Estimates, from a fitted model

For each compound: ML-estimated formation enthalpy [eV atom⁻¹]; ML-estimated Young modulus [gigapascals]; ML-estimated thermal conductivity k [W m⁻¹ K⁻¹]
Rb3CaH5 -0.37 25.5 2.14
Cs2YAgBr6 -1.9 23.9 0.364
MgSnCu2Se4 -0.62 56 2.66
MoNi2S2O8 (C2/c) -1.5 89 2.67
CaDy2O4 -3.7 162 2.12
Nd4C3N6F3 -1.9 106 2.78
CuO5Pb2 -0.9 100 3.66
GaCl -0.9 24.6 1.26